Estimates, from a fitted model

Each compound, then its ML-estimated bulk modulus [GPa]
GdPbS2 | 55
Hf3Cr3As7 | 113
NdTa | 73
CuGeO2 | 73
GaFe2C | 182
Ba0.92Ni4Sn10.1Sb1.9 | 81
CoCrRh | 207
Eu0.42Ce6.58Ni3 | 31.0
Be0.15Zn0.85Te (#216) | 53
Ba0.42Ni4Sb9.8Sn2.2 | 79
La0.1Eu0.9HgGe3 | 58
NbSi | 196
IrTa2 | 278
nickel dihydride | 144
GeCl2 | 19.2
Ba2H14I4O15 | 25.9
AlCd | 64
HgSe0.66S0.34 | 57
Hf0.2Nb0.8C0.97 | 285
CaCl5Cs2IPt | 17.4
InTe2F11 | 20.3
manganese monochloride | 25.6
K2O4TbTm | 87
CsAl0.77Fe0.23Si2O6 | 65